Approximate values from a learned model:

ML-r2SCAN gives SrCa2PdSn (Imm2) (remark: probably metallic, and in good metals electrons carry most of the heat) a minimum phonon thermal conductivity of 0.438 W/m·K. ML-r2SCAN predicts that GdGa6Sn4 (R-3m, No. 166) (remark: probably metallic, and in good metals electrons carry most of the heat) has a minimum phonon thermal conductivity of 0.455 W/m·K. ML-r2SCAN predicts that LaAu4In (Cm, No. 8) (remark: probably metallic, and in good metals electrons carry most of the heat) has a minimum phonon thermal conductivity of 0.394 W/m·K. ML-r2SCAN+rVV10 gives Ba2Ca2As2Se (I4/mmm) a minimum phonon thermal conductivity of 0.485 W/m·K. ML-r2SCAN gives CGe (P6_3mc, No. 186) a minimum phonon thermal conductivity of 1.93 W/m·K. ML-r2SCAN+rVV10 gives AuSbS2 (P-1, No. 2) a minimum phonon thermal conductivity of 0.325 W/m·K. ML-r2SCAN predicts that Sr2RhIrAl4 (P-6, No. 174) (remark: probably metallic, and in good metals electrons carry most of the heat) has a minimum phonon thermal conductivity of 0.682 W/m·K. ML-r2SCAN gives CaMn3O4 (P31c, No. 159) a minimum phonon thermal conductivity of 1.15 W/m·K. ML-r2SCAN predicts that Nb2Cr3Sn (P6_3/mmc, No. 194) (remark: probably metallic, and in good metals electrons carry most of the heat) has a minimum phonon thermal conductivity of 1.11 W/m·K. ML-r2SCAN+rVV10 gives H11C12N3O7 (P-1, No. 2) a minimum phonon thermal conductivity of 0.96 W/m·K. ML-r2SCAN predicts that LaTa4Mn5 (P4/mmm, No. 123) (remark: probably metallic, and in good metals electrons carry most of the heat) has a minimum phonon thermal conductivity of 0.776 W/m·K. ML-r2SCAN gives BaCa8Co4 (I4/m, No. 87) (remark: probably metallic, and in good metals electrons carry most of the heat) a minimum phonon thermal conductivity of 0.445 W/m·K. ML-r2SCAN predicts that Sc3PtMn2 (P4/mmm, No. 123) (remark: probably metallic, and in good metals electrons carry most of the heat) has a minimum phonon thermal conductivity of 0.747 W/m·K. ML-r2SCAN predicts that SrMgCu2Zn2 (P-43m) (remark: probably metallic, and in good metals electrons carry most of the heat) has a minimum phonon thermal conductivity of 0.658 W/m·K. ML-r2SCAN predicts that Y4Bi2Ga (R-3m, No. 166) (remark: probably metallic, and in good metals electrons carry most of the heat) has a minimum phonon thermal conductivity of 0.467 W/m·K. ML-r2SCAN gives LaSi2Zn (R-3m, No. 166) (remark: probably metallic, and in good metals electrons carry most of the heat) a minimum phonon thermal conductivity of 0.815 W/m·K. ML-r2SCAN gives Sr2MgGa3Sn4 (P-4m2) (remark: probably metallic, and in good metals electrons carry most of the heat) a minimum phonon thermal conductivity of 0.395 W/m·K. ML-r2SCAN predicts that MgRh3Ga2 (P4/mmm, No. 123) (remark: probably metallic, and in good metals electrons carry most of the heat) has a minimum phonon thermal conductivity of 1.15 W/m·K. ML-r2SCAN gives Hf2PdSc3 (P-4m2, No. 115) (remark: probably metallic, and in good metals electrons carry most of the heat) a minimum phonon thermal conductivity of 0.649 W/m·K. ML-r2SCAN gives CaLa6Se4S4 (F-43m, No. 216) (remark: probably metallic, and in good metals electrons carry most of the heat) a minimum phonon thermal conductivity of 0.593 W/m·K. ML-r2SCAN predicts that In2Au2S3 (C222_1, No. 20) has a minimum phonon thermal conductivity of 0.375 W/m·K. ML-r2SCAN predicts that Ba3Ir2Ga3 (Cmcm, No. 63) (remark: probably metallic, and in good metals electrons carry most of the heat) has a minimum phonon thermal conductivity of 0.340 W/m·K. ML-r2SCAN predicts that RbNb4Cl11 (Pmma, No. 51) has a minimum phonon thermal conductivity of 0.490 W/m·K. ML-r2SCAN gives PrTiPt10 (Pmma, No. 51) (remark: probably metallic, and in good metals electrons carry most of the heat) a minimum phonon thermal conductivity of 0.730 W/m·K. ML-r2SCAN predicts that ZrNiRh3 (Cmcm, No. 63) (remark: probably metallic, and in good metals electrons carry most of the heat) has a minimum phonon thermal conductivity of 1.10 W/m·K. ML-r2SCAN gives Sc2ZrGa6 (P6/mmm, No. 191) (remark: probably metallic, and in good metals electrons carry most of the heat) a minimum phonon thermal conductivity of 0.94 W/m·K. ML-r2SCAN+rVV10 gives CuWO3(NO3) (P2_1, No. 4) a minimum phonon thermal conductivity of 0.818 W/m·K. ML-r2SCAN+rVV10 predicts that MgCdTeO (P2_12_12, No. 18) has a minimum phonon thermal conductivity of 0.546 W/m·K. ML-r2SCAN gives La2RhGeSi (C2/m, No. 12) (remark: probably metallic, and in good metals electrons carry most of the heat) a minimum phonon thermal conductivity of 0.570 W/m·K. ML-r2SCAN predicts that VTi3In2C2 (P4, No. 75) (remark: probably metallic, and in good metals electrons carry most of the heat) has a minimum phonon thermal conductivity of 1.37 W/m·K. ML-r2SCAN+rVV10 predicts that Sb2GeSe2 (C2/m) (remark: probably metallic, and in good metals electrons carry most of the heat) has a minimum phonon thermal conductivity of 0.377 W/m·K. ML-r2SCAN gives TiNiRuAl (F-43m, No. 216) (remark: probably metallic, and in good metals electrons carry most of the heat) a minimum phonon thermal conductivity of 1.31 W/m·K.